Estimated by a model fitted to DFT

Formula; Functional; Remark; Work of separation [J/m^2]
Pm-3m NdHg(111)/Pm-3m MgAg(100) interface; ML-r2SCAN+rVV10; -; 1.73
I4/mmm WSi2(110) on Im-3m Na(111); ML-r2SCAN+rVV10; -; 1.36
I-4 Cu2ZnSnS4(001)/Pm-3m KTaO3(100) interface; ML-r2SCAN+rVV10; -; 1.05
Cmcm NiB(010)/Fm-3m Ag(111) interface; ML-r2SCAN+rVV10; -; 2.25
P-4m2 InGaP2(001) [zincblende (100)]/Immm K2PtS2(001) interface; ML-r2SCAN+rVV10; -; 0.35
Pm-3m ScAl3(111)/Pm-3m YZn(110) interface; ML-r2SCAN+rVV10; -; 2.38
Fm-3m Pd(100)/Fm-3m LiF(100) interface; ML-r2SCAN+rVV10; this method failed a lab check: work of separation; 0.54
Cmcm TiSi2(010)/P2_1/c Ba3As14(010) interface; ML-r2SCAN+rVV10; this method failed a lab check: work of separation; 1.54
Fm-3m ScSb(100)/P-6m2 MoP(10-10) interface; ML-r2SCAN+rVV10; -; 1.2
I41md NbAs(001) on P42/mnm MgF2(100); ML-r2SCAN+rVV10; this method failed a lab check: work of separation; 0.82
Pm-3m LaPb3(111)/Pbam Pb3O4(110) interface; ML-r2SCAN+rVV10; this method failed a lab check: work of separation; 1.3
Pm-3m Sc3InN(110)/Pnma MoGe2(001) interface; ML-r2SCAN+rVV10; -; 2.99
P6_3/mmc Zr2InN(0001)/I-42d AgAlS2(101) interface; ML-r2SCAN+rVV10; this method failed a lab check: work of separation; 2.7
Fm-3m LiBr(110) on P3121 BeF2(10-11); ML-r2SCAN+rVV10; -; 0.59
P-3m1 Ti2O(0001)/P-3m1 Ni2In3(0001) interface; ML-r2SCAN+rVV10; -; 3.17
Cmc21 Gd3GaO6(110) on Pbcm PbO(100); ML-r2SCAN+rVV10; -; 0.46
P6_3/mmc Zr2InN(0001)/Pnnm FeP2(010) interface; ML-r2SCAN+rVV10; this method failed a lab check: work of separation; 3.87
P-3m1 Ag2F(10-10)/I-42m Cu2CdGeSe4(103) interface; ML-r2SCAN+rVV10; this method failed a lab check: work of separation; 0.79
I4/mmm TiGa3(112)/Fm-3m Ni(111) interface; ML-r2SCAN+rVV10; -; 3.83
I4/mcm Ir3Si(110) on Cmc21 K2Se3(010); ML-r2SCAN+rVV10; this method failed a lab check: work of separation; 2.63
Fm-3m LaS(100)/Fm-3m ZrC(100) interface; ML-r2SCAN+rVV10; -; 1.21
anti-CdI2-type Nb2C(01−11)/Co(0001) interface; ML-r2SCAN+rVV10; this method has passed no lab check, and failed one on pairs that react; 3.96
P-3m1 MgBr2(0001) on R-3m RbSmS2(10-14); ML-r2SCAN+rVV10; -; 0.21
R-3m Sr2NBr(10-14)/Pnma BaCu2Se2(001) interface; ML-r2SCAN+rVV10; -; 1.27